Values estimated by a neural network for possibly hypothetical materials

A neutral vacant nitrogen site in tetragonal ThMgSbN (space group P4/nmm) was studied in ML-r2SCAN, where its net moment change per monovacancy (ΔM_vac) equals 0.003 Bohr magnetons.